Estimates for ideal, clean interfaces

Fm-3m Cu(100) on Pnnm OsP2(010) by ML-predicted r²SCAN+rVV10 (remark: this method failed a lab check: work of separation) → work per unit area to separate the interface into two free surfaces 2.86 J m⁻²
P6/mmm ThIr5(11-21) on P-1 Ca2V2O7(001) by ML-predicted r²SCAN+rVV10 (remark: this method failed a lab check: work of separation) → work per unit area to separate the interface into two free surfaces 2.03 J m⁻²
P4/nmm PaAs2(001) on Pnma ZrPtGe(001) by ML-predicted r²SCAN+rVV10 → work per unit area to separate the interface into two free surfaces 2.13 J m⁻²
interface between Ru(0001) and W₂B(101) by ML-predicted r²SCAN+rVV10 (remark: this method has passed no lab check, and failed one on pairs that react) → reversible work per unit area to separate the interface into two free surfaces 5.5 J m⁻²
LiF(100) (Fm3̄m)/MgH₂(110) (P4₂/mnm) by ML-predicted r²SCAN+rVV10 → work per unit area to separate the interface into two free surfaces 0.55 J m⁻²
PtGe(011) (Pnma)/AgAuF₄(100) (I4/mcm) by ML-predicted r²SCAN+rVV10 (remark: this method failed a lab check: work of separation) → work per unit area to separate the interface into two free surfaces 1.72 J m⁻²
La₂BiO₂(101) (I4/mmm)/CrB(010) (Cmcm) by ML-predicted r²SCAN+rVV10 → work per unit area to separate the interface into two free surfaces 2.02 J m⁻²
Co₂B(110) (I4/mcm)/SbI₃(011̄2) (R3̄) by ML-predicted r²SCAN+rVV10 (remark: this method failed a lab check: work of separation) → work per unit area to separate the interface into two free surfaces 2.12 J m⁻²